Estimates, from a fitted model

Columns: ML-estimated bandgap [eV]; ML-estimated static dielectric constant; ML-estimated formation enthalpy [eV atom⁻¹]
In2Ba2Te5: 1.4 14.4 -1.14
CsZn2B3S2.1O4.9: 5.2 5.7 -2.06
Ba2Ni0.8Co0.2MoO6: 2.0 19.8 -2.52
V3Fe2Na3O12 [Pna2_1, no. 33]: 1.7 11.5 -2.22
K2PtI0.4Br3.6: 1.8 5.7 -1.33
InP0.97Sb0.03: 1.3 12.9 -0.34
Ba2Sr2Fe0.02B3.98O10: 4.4 8.6 -3.06
ZnRb2Se2: 3.4 7.8 -1.23
CaGeN2 [Cmce, no. 64]: 3.7 14.3 -0.83
SmInY4S9: 2.1 17.9 -2.08
Ce5O9: 3.3 23.9 -3.82
Na3Sn2P3O13: 5.0 8.7 -2.41
Mn4Ba6Ge6S18O5: 3.0 9.2 -1.56
CdSe0.99I0.01: 1.8 9.6 -0.73
Pr2PCl3: 2.0 13.0 -2.35
Cs2Sn0.91In0.12I5.88: 1.2 8.4 -1.07